| Formula | Space group | System | Functional | VBM depth below vacuum [eV] |
|---|---|---|---|---|
| tetragonal Ag2MgF8(001) surface | P4/mcc | from the bulk band edges | ML-r2SCAN meta-GGA | 9.8 |